Estimates, from a fitted model

Columns: ML-estimated highest optical phonon frequency [cm⁻¹]; ML-estimated formation energy [eV per atom]; ML-estimated melting point [K]
Y2Re2O7: 757, -2.7, 2100
Mg2As1.3P0.7O7: 1164, -2.4, 1500
Mg2As1.89P0.11O7: 1062, -2.2, 1400
NaFe1.65V0.35PO12S2 [R-3c]: 1345, -1.9, 1000
Sb2Te0.08W0.92O6: 903, -1.7, 1100
Mn3H4Al4P2O10: 1907, -2.3, 1300
ZnMoSe4: 349, -0.49, 1100
Sr7Ge3S13: 420, -1.7, 1500